Surrogate-model predictions

413 MAX phase AlTi₄N₃(0001) on a cubic Rb₂PtCl₆(100) substrate; estimated r2SCAN+rVV10 (remark: this method failed a lab check: work of separation); interfacial work of separation 0.9 J m⁻²
Im-3m Fe(110) on I-42m Cu2ZnSiTe4(110); estimated r2SCAN+rVV10 (remark: this method failed a lab check: work of separation); interfacial work of separation 1.21 J m⁻²